Output of a DFT surrogate

cubic CuZn (Pm3̄m, No. 221), Cuᵢ migration, path: the easiest by ML-r²SCAN on a learned potential's paths => activation energy for migration 0.09 eV
tetragonal Mn₂CdSiTe₄ (I4̄2m, No. 121), manganese vacancy diffusion, ion charge: 1, path: the easiest by ML-HSE06 on a learned potential's paths => activation energy for migration 0.86 eV
rhombohedral copper zirconate (CuZrO₃) (R3c, No. 161), oxygen vacancy diffusion, ion charge: -2, path: the easiest by ML-HSE06 on a learned potential's paths => activation energy for migration 0.67 eV
rhombohedral Al₄V₂O₁₁ (R32, No. 155), Alᵢ migration, ion charge: 2, path: the easiest by ML-r²SCAN on a learned potential's paths => activation energy for migration 1.38 eV
Sr2CrNbS6 (C2/m), S migration by the vacancy mechanism, charge: -2, path: the easiest by ML-HSE06 on a learned potential's paths => activation energy for migration 0.71 eV
orthorhombic TiGeSb (Fddd, No. 70), germanium vacancy diffusion, path: the easiest by ML-r²SCAN on a learned potential's paths => activation energy for migration 0.57 eV
cubic Ba₆ZrO₈ (Fm3̄m, No. 225), barium vacancy diffusion, ion charge: 2, path: the easiest by ML-r²SCAN on a learned potential's paths => activation energy for migration 1.04 eV
trigonal BaZrWO₆ (P3̄1c, No. 163), Baᵢ migration, ion charge: 2, path: the easiest by ML-r²SCAN on a learned potential's paths => activation energy for migration 0.73 eV
Co5MnSe8 (F-43m), Mn migration by the interstitial mechanism, charge: 1, path: the easiest by ML-r²SCAN on a learned potential's paths => activation energy for migration 0.83 eV
Ca2TiSe4 (I41/acd), Ca migration by the vacancy mechanism, charge: 2, path: the easiest by ML-r²SCAN+U on a learned potential's paths => activation energy for migration 0.67 eV
orthorhombic YNaO₃ (Pnma, No. 62), yttrium vacancy diffusion, ion charge: 3, path: the easiest by ML-r²SCAN on a learned potential's paths => activation energy for migration 2.51 eV
cubic In₁₆SbAs₁₅ (I4̄3m, No. 217), Inᵢ migration, ion charge: 3, path: the easiest by ML-r²SCAN+rVV10 on a learned potential's paths => activation energy for migration 0.65 eV